ML-HSE predicts that a Sn atom occupying an As lattice site in SrGa₂As₂ (space group P2/m) (remark: further charges may be stable) has a (0/-1) charge transition level above the VBM of 0.01 eV.